Estimates from a network trained on simulations for possibly hypothetical materials (not calculations):

1. monoclinic Ni3Sn4(001)/rutile iridium oxide (110) interface: ML-r2SCAN+rVV10 (remark: this method failed a lab check) work per unit area to separate the interface into two free surfaces 2.27 J m-2
2. CaFe2O4-type strontium indate (001)/cubic cesium hexachloroplatinate (111) interface: ML-r2SCAN+rVV10 (remark: this method failed a lab check) work per unit area to separate the interface into two free surfaces 0.40 J m-2
3. rhombohedral cadmium chloride (0001)/hexagonal magnesium(0001) interface: ML-r2SCAN+rVV10 (remark: this method failed a lab check) work per unit area to separate the interface into two free surfaces 0.24 J m-2
4. trigonal titanium diselenide (0001)/benitoite-type BaTiSi3O9(0001) interface, coincidence cell 2: ML-r2SCAN+rVV10 (remark: this method failed a lab check) work per unit area to separate the interface into two free surfaces 0.31 J m-2
5. CrB-type tantalum monoboride (010)/cubic iridium(100) interface, coincidence cell 2: ML-r2SCAN+rVV10 (remark: this method failed a lab check) work per unit area to separate the interface into two free surfaces 6.81 J m-2
6. Pnma Ir2Si(100) on I-42d CuGaS2(101): ML-r2SCAN+rVV10 (remark: this method failed a lab check) work per unit area to separate the interface into two free surfaces 2.15 J m-2
7. A15 Nb3Te(111)/hexagonal tungsten diselenide (0001) interface: ML-r2SCAN+rVV10 (remark: this method failed a lab check) work per unit area to separate the interface into two free surfaces 1.20 J m-2
8. tetragonal lead titanate (100)/orthorhombic gold(III) oxide (010) interface: ML-r2SCAN+rVV10 (remark: this method failed a lab check) work per unit area to separate the interface into two free surfaces 2.01 J m-2